Surrogate-model predictions

Calculations on Sc(0001) on Al2O3(01−12) (corundum structure) with ML-predicted r2SCAN+rVV10 (remark: this method failed a lab check: a work of adhesion's change between two substrates) yield a work of separation of 2 J/m².

Calculations on the BaSnF6 (01-12) [R-3]/SbI3 (10-11) [R-3] interface with ML-predicted r2SCAN+rVV10 yield a work of separation of 0.3 J/m².

Calculations on In(101) on MgTiO3(0001) (ilmenite structure) with ML-predicted r2SCAN+rVV10 (remark: this method failed a lab check: a work of adhesion's change between two substrates) yield a work of separation of 0.6 J/m².

With ML-predicted r2SCAN+rVV10, we obtain for Cmcm NiB(010) on Cmcm TaB(010) a work of separation of 4.7 J/m².

With ML-predicted r2SCAN+rVV10, we obtain for the FeNi3 (100) [Pm-3m]/YIr2 (110) [Fd-3m] interface a work of separation of 4 J/m².

With ML-predicted r2SCAN+rVV10, we obtain for the CaO (100) [Fm-3m]/PbS (100) [Fm-3m] interface a work of separation of 0.5 J/m².

With ML-predicted r2SCAN+rVV10, we obtain for the BaMoO3 (100) [Pm-3m]/Sr2SnS4 (100) [Ama2] interface (remark: this method failed a lab check: work of separation) a work of separation of 1.1 J/m².

Calculations on the ZrPtGe (001) [Pnma]/GdTaO4 (010) [P2/c] interface with ML-predicted r2SCAN+rVV10 (remark: this method failed a lab check: work of separation) yield a work of separation of 1.2 J/m².

Calculations on the ZrMo2 (110) [Fd-3m]/WS2 (0001) [P63/mmc] interface with ML-predicted r2SCAN+rVV10 (remark: this method failed a lab check: work of separation) yield a work of separation of 1.7 J/m².

With ML-predicted r2SCAN+rVV10, we obtain for Li (110) on a N-terminated tungsten carbide-structured TaN (0001) substrate (remark: this method has passed no lab check, and failed one on pairs that react) a work of separation of 4.1 J/m².

Calculations on the Ti3O (10-11) [P-31c]/Mo (110) [Im-3m] interface with ML-predicted r2SCAN+rVV10 yield a work of separation of 4.4 J/m².

With ML-predicted r2SCAN+rVV10, we obtain for the NbRh3 (110) [Pm-3m]/Cr2AlC (0001) [P63/mmc] interface a work of separation of 5.1 J/m².

With ML-predicted r2SCAN+rVV10, we obtain for the Ag2O3 (110) [Fdd2]/KLaS2 (0001) [R-3m] interface a work of separation of 0.8 J/m².

Calculations on the AlN (10-10) [P63mc]/Bi2MgO6 (100) [P42/mnm] interface with ML-predicted r2SCAN+rVV10 yield a work of separation of 2.8 J/m².

With ML-predicted r2SCAN+rVV10, we obtain for the Ni (110) [Fm-3m]/Ta2Ni (110) [I4/mcm] interface a work of separation of 5.4 J/m².

With ML-predicted r2SCAN+rVV10, we obtain for R-3m PtTe(0001) on Fm-3m ThP(100) a work of separation of 1.1 J/m².

Calculations on Pm-3m LaMg(111) on Fddd TiSi2(111) with ML-predicted r2SCAN+rVV10 yield a work of separation of 2.7 J/m².

With ML-predicted r2SCAN+rVV10, we obtain for the Dy2O3 (110) [Ia-3]/ScTaO4 (110) [P2/c] interface a work of separation of 2.7 J/m².

With ML-predicted r2SCAN+rVV10, we obtain for the ScAs (100) [Fm-3m]/RuS2 (100) [Pa-3] interface (remark: this method failed a lab check: work of separation) a work of separation of 1.7 J/m².

Calculations on I4/mcm Co2B(211) on Fm-3m Rh(111) with ML-predicted r2SCAN+rVV10 yield a work of separation of 5 J/m².

Calculations on the LaBi (100) [Fm-3m]/Co2FeAl (111) [Fm-3m] interface with ML-predicted r2SCAN+rVV10 yield a work of separation of 2.3 J/m².

With ML-predicted r2SCAN+rVV10, we obtain for the Mg (10-11) [P63/mmc]/AlB2 (10-12) [P6/mmm] interface a work of separation of 2 J/m².

With ML-predicted r2SCAN+rVV10, we obtain for P63/mmc Sr(10-11) on P63/mmc Mg(10-10) a work of separation of 1.1 J/m².

Calculations on the NaHF2 (01-12) [R-3m]/FeP2 (001) [Pnnm] interface with ML-predicted r2SCAN+rVV10 yield a work of separation of 0.7 J/m².